Predictions of a model fitted to DFT (not simulated directly)

Calculations on I4/mmm Tb2O2Te(101) on a P3121 BaZnO2(10-10) substrate, coincidence cell 4 with ML-r2SCAN+rVV10 yield an interfacial dipole shift of -0.47 eV.
Calculations on P63/mmc Tl(10-11) on a Fm-3m AgCl(100) substrate with ML-r2SCAN+rVV10 yield an interfacial dipole shift of -1.14 eV.
With ML-r2SCAN+rVV10, we obtain for R-3c AlF3(01-12) on a P-3m1 Pd3P2S8(0001) substrate an interfacial dipole shift of 0.41 eV.
Calculations on Fm-3m TmN(100) on a Pnma Ba3GeO(010) substrate with ML-r2SCAN+rVV10 yield an interfacial dipole shift of 1.13 eV.
With ML-r2SCAN+rVV10, we obtain for F-43m ZnSe(100) on Pnma GdGaO3(100) an interfacial dipole shift of 0.90 eV.
With ML-r2SCAN+rVV10, we obtain for Pmn21 Ag3AsS4(010) on I-42m Cu2WS4(001) an interfacial dipole shift of 0.34 eV.
Calculations on R-3 CaPdF6(01-12) on Fm-3m CaTe(100) with ML-r2SCAN+rVV10 yield an interfacial dipole shift of 2.08 eV.
With ML-r2SCAN+rVV10, we obtain for C2221 Y3TaO7(110) on P63/mmc MoTe2(0001) an interfacial dipole shift of 0.08 eV.
Calculations on Pa-3 RuTe2(100) on a R-3m LiRhO2(0001) substrate with ML-r2SCAN+rVV10 yield an interfacial dipole shift of 1.90 eV.
Calculations on C2/m Gd3BiO3(20-1) on a P63/m PrBr3(11-20) substrate with ML-r2SCAN+rVV10 yield an interfacial dipole shift of -0.78 eV.
Calculations on P63/mmc Ru(10-10) on R-3m LaCuO2(11-20) with ML-r2SCAN+rVV10 yield an interfacial dipole shift of 2.19 eV.
Calculations on P-3m1 PtSe2(0001) on a R-3m RbNdS2(0001) substrate with ML-r2SCAN+rVV10 yield an interfacial dipole shift of 2.86 eV.
With ML-r2SCAN+rVV10, we obtain for R-3m B(10-11) on I4122 CdAs2(100), fit 2 an interfacial dipole shift of 0.84 eV.
With ML-r2SCAN+rVV10, we obtain for P42/mnm IrO2(101) on a R-3m RbLuSe2(10-14) substrate an interfacial dipole shift of 1.31 eV.
Calculations on I4/mmm WSi2(001) on an Ia-3 Dy2O3(110) substrate with ML-r2SCAN+rVV10 yield an interfacial dipole shift of 2.62 eV.
Calculations on P4132 Nb3Al2C(100) on R-3m SrNiF6(11-20) with ML-r2SCAN+rVV10 yield an interfacial dipole shift of -3.44 eV.
Calculations on P-3m1 Er2O2Se(0001) on a P42/mnm SnO2(100) substrate with ML-r2SCAN+rVV10 yield an interfacial dipole shift of -1.55 eV.
Calculations on P63/m LaBr3(10-10) on a Pmn21 Cu3PSe4(010) substrate with ML-r2SCAN+rVV10 yield an interfacial dipole shift of 0.04 eV.
Calculations on Fddd RuAl2(001) on a P63/m Ba4Ta2O9(0001) substrate with ML-r2SCAN+rVV10 yield an interfacial dipole shift of 2.65 eV.
With ML-r2SCAN+rVV10, we obtain for R-3m RbNdSe2(0001) on a P63/mmc MoSe2(0001) substrate, coincidence cell 2 an interfacial dipole shift of -2.18 eV.
With ML-r2SCAN+rVV10, we obtain for I4/mmm Ba2ZnN2(110) on an I-42d AgGaS2(101) substrate, coincidence cell 2 an interfacial dipole shift of -2.56 eV.
With ML-r2SCAN+rVV10, we obtain for Pnma TiSi(110) on P42/mnm GeO2(100) an interfacial dipole shift of -1.82 eV.
Calculations on Pnma IrSi(011) on a Pnma LaGaO3(110) substrate with ML-r2SCAN+rVV10 yield an interfacial dipole shift of 1.43 eV.
With ML-r2SCAN+rVV10, we obtain for P63/mmc BN(0001) on an Imma Zn2SnO4(010) [spinel (110)] substrate an interfacial dipole shift of -0.29 eV.